ML estimates for materials that may not exist

ML-r2SCAN+rVV10 with HSE06 band edges run on P42/nmc ZrO2(100) on Pnma MoO3(100) finished: valence band offset (ZrO2 relative to MoO3) = 2.07 eV
ML-r2SCAN+rVV10 with HSE06 band edges run on P-42m AgIn5Se8(001) on F-43m AlAs(110) finished: valence band offset (AgIn5Se8 relative to AlAs) = 0.00 eV